# Output of a DFT surrogate for possibly hypothetical materials

With ML-DFT-r2SCAN, we obtain for Cs₂MgCl₄ in No. 227 a formation energy of -2.26 eV per atom.